Machine-learning estimates, not calculations

We ran ML-predicted r2SCAN+rVV10 on the Sr(001)–Mo₂C(101) interface (remark: this method has passed no lab check, and failed one on pairs that react) and found that its work of separation is 1.92 J/m².

When a CuCl(110)/Li₃Sb(110) junction is calculated with ML-predicted r2SCAN+rVV10, the work of separation is 0.85 J/m².

We ran ML-predicted r2SCAN+rVV10 on an AcH₂(111)/rhombohedral Al₂O₃(0001) junction (remark: this method failed a lab check: work of separation) and found that its work of separation is 1.51 J/m².

When a SrHCl(001)/TiPtGe(110) junction is calculated with ML-predicted r2SCAN+rVV10, the work of separation is 0.72 J/m².

We ran ML-predicted r2SCAN+rVV10 on a NbRuSb(100)/Ba₂PdF₆(100) junction and found that its work of separation is 1.39 J/m².

We ran ML-predicted r2SCAN+rVV10 on a ScSb(100)/NbP(101) junction and found that its work of separation is 1.66 J/m².

When Fe(110) on Y-ended YB2(0001) (aluminium diboride structure) is calculated with ML-predicted r2SCAN+rVV10 (remark: this method has passed no lab check, and failed one on pairs that react), the work of separation is 3.24 J/m².

When an Yb(100)/cubic La(100) junction is calculated with ML-predicted r2SCAN+rVV10, the work of separation is 1.61 J/m².

We ran ML-predicted r2SCAN+rVV10 on an Ir₃Si(101)/MgSb₂O₆(001) junction (remark: this method failed a lab check: work of separation) and found that its work of separation is 2.71 J/m².

When a PrMg(100)/cubic GeTe(100) junction is calculated with ML-predicted r2SCAN+rVV10 (remark: this method failed a lab check: work of separation), the work of separation is 2.29 J/m².

We ran ML-predicted r2SCAN+rVV10 on a Zr₃Al₃C₅(0001)/Pt(110) junction and found that its work of separation is 4.64 J/m².

We ran ML-predicted r2SCAN+rVV10 on P21/c Ba2TiO4(001) on P-3m1 La2O2S(01-11) and found that its work of separation is 0.81 J/m².